Estimated by a model fitted to DFT

Q: What does surrogate HSE06 give for Cl on O's site next to W on Y's site in cubic Y2O3 (Ia-3)?
A: The binding energy (positive means attraction) for (Cl_{O}-W_{Y})^× from Cl_{O}^× + W_{Y}^× is 1.32 eV.

Q: What does ML-HSE06 give for Ba on Zr's site next to Ni on Zr's site in monoclinic ZrO2 (P21/c)?
A: The binding energy (positive means attraction) for E_F at midgap is -0.13 eV.

Q: What does ML-HSE06 give for the complex formed by Ca at the Zr position and Ti at the Zr position (CaZr–TiZr) in HZO (HfZrO4) (Pc) (ordered arrangement of the alloy atoms)?
A: The binding energy (positive means attraction) for (Ca_{Zr}-Ti_{Zr})^× from Ca_{Zr}^× + Ti_{Zr}^× is 0.45 eV.

Q: What does surrogate HSE06 give for Ga on B's site next to Ti on B's site in h-BN (P63/mmc)?
A: The binding energy (positive means attraction) for neutral pair from neutral constituents is 0.24 eV.

Task: estimate the ML-predicted HSE06 result for the complex formed by a C vacancy defect and the Cl interstitial (v_{C}–Cl_{i}) in beta-silicon carbide.
Answer: binding energy (positive means attraction) for (v_{C}-Cl_{i})^• from v_{C}^× + Cl_{i}^• 3.12 eV

Q: What does ML-HSE06 give for the complex formed by the F interstitial and the Li interstitial (F_{i}–Li_{i}) in diamond cubic silicon (Fd-3m)?
A: The binding energy (positive means attraction) for (F_{i}-Li_{i})^•• from F_{i}^• + Li_{i}^• is -0.14 eV.

Task: estimate the ML-estimated HSE06 result for the complex formed by Zr at the Hf position and the Mn interstitial (Zr_{Hf}–Mn_{i}) in monoclinic hafnium dioxide.
Answer: binding energy (positive means attraction) for (Zr_{Hf}-Mn_{i})^• from Zr_{Hf}^× + Mn_{i}^• 0.08 eV

Q: What does ML-predicted HSE06 give for the complex formed by C at the In position and W at the In position (CIn–WIn) in c-indium sesquioxide?
A: The binding energy (positive means attraction) for Fermi level at the host's own trapped hole's level is -0.11 eV.

Task: estimate the surrogate HSE06 result for F on O's site next to Te on O's site in theta-Al2O3 (C2/m).
Answer: binding energy (positive means attraction) for (F_{O}-Te_{O})^••• from F_{O}^• + Te_{O}^•• -0.43 eV

Task: estimate the surrogate HSE06 result for the complex formed by Sr at the Ga position and an O vacancy defect (SrGa–VO) in IGZO (InGaZnO4) (P2/m) (ordered arrangement of the alloy atoms).
Answer: binding energy (positive means attraction) for (Sr_{Ga}-v_{O})^•• from Sr_{Ga}^× + v_{O}^•• 0.82 eV

Q: What does surrogate HSE06 give for P on Ge's site next to Sr on Ge's site in α-quartz GeO2 (P3121)?
A: The binding energy (positive means attraction) for neutral pair from neutral constituents is 4.94 eV.

Task: estimate the ML-HSE06 result for the complex formed by Cl at the As position and Zn at the Ga position (ClAs–ZnGa) in ZB gallium(III) arsenide.
Answer: binding energy (positive means attraction) for E_F at the VBM 1.01 eV

Q: What does ML-predicted HSE06 give for the complex formed by Hf at the Ga position and S at the As position (HfGa–SAs) in CuAu-I ordered InGaAs2 (ordered arrangement of the alloy atoms)?
A: The binding energy (positive means attraction) for (Hf_{Ga}-S_{As})^•• from Hf_{Ga}^• + S_{As}^• is -0.3 eV.

Task: estimate the surrogate HSE06 result for the complex formed by Cu at the Ga position and S at the O position (CuGa–SO) in monoclinic gallia.
Answer: binding energy (positive means attraction) for neutral pair from neutral constituents 1.43 eV

Q: What does estimated HSE06 give for the complex formed by I at the O position and an O-on-Si antisite (IO–OSi) in α-quartz silicon dioxide (P3221)?
A: The binding energy (positive means attraction) for (I_{O}-O_{Si})^× from I_{O}^• + O_{Si}′ is 4.58 eV.

Task: estimate the surrogate HSE06 result for the complex formed by W at the Ga position and a N vacancy defect (WGa–VN) in wurtzite gallium(III) nitride (P63mc).
Answer: binding energy (positive means attraction) for (W_{Ga}-v_{N})′ from W_{Ga}^× + v_{N}′ 2.42 eV

Task: estimate the ML-estimated HSE06 result for the complex formed by K at the Ge position and Ru at the Si position (KGe–RuSi) in zinc-blende SiGe (ordered arrangement of the alloy atoms).
Answer: binding energy (positive means attraction) for (K_{Ge}-Ru_{Si})′ from K_{Ge}′ + Ru_{Si}^× 1.74 eV

Q: What does ML-HSE06 give for the complex formed by Ga at the Al position and Mn at the Al position (GaAl–MnAl) in wurtzite aluminum nitride (P63mc)?
A: The binding energy (positive means attraction) for (Ga_{Al}-Mn_{Al})′ from Ga_{Al}^× + Mn_{Al}′ is -0.04 eV.

Task: estimate the ML-predicted HSE06 result for the complex formed by Cd at the Si position and Zr at the Si position (CdSi–ZrSi) in β-silicon nitride (P63/m).
Answer: binding energy (positive means attraction) for neutral pair from neutral constituents 0.36 eV

Q: What does surrogate HSE06 give for the complex formed by the C interstitial and the Co interstitial (C_{i}–Co_{i}) in diamond-cubic germanium?
A: The binding energy (positive means attraction) for (C_{i}-Co_{i})^× from C_{i}′ + Co_{i}^• is 1.08 eV.

Task: estimate the surrogate HSE06 result for the complex formed by Ag at the Sr position and In at the Ti position (AgSr–InTi) in tetragonal strontium titanium oxide.
Answer: binding energy (positive means attraction) for E_F at midgap -0.06 eV

Task: estimate the estimated HSE06 result for the complex formed by Be at the Si position and Ca at the Si position (BeSi–CaSi) in disilicon dinitride oxide (Si2N2O) (Cmc21).
Answer: binding energy (positive means attraction) for (Be_{Si}-Ca_{Si})′ from Be_{Si}′ + Ca_{Si}^× 1.64 eV

Q: What does surrogate HSE06 give for the complex formed by Ti at the In position and Ti at the In position (TiIn–TiIn) in ZB indium(III) phosphide?
A: The binding energy (positive means attraction) for (Ti_{In}-Ti_{In})^• from Ti_{In}^× + Ti_{In}^• is 0.05 eV.

Q: What does surrogate HSE06 give for Be on Zr's site next to Mo on Zr's site in ZrSiO4 (I41/amd)?
A: The binding energy (positive means attraction) for (Be_{Zr}-Mo_{Zr})^•• from Be_{Zr}^× + Mo_{Zr}^•• is 0.25 eV.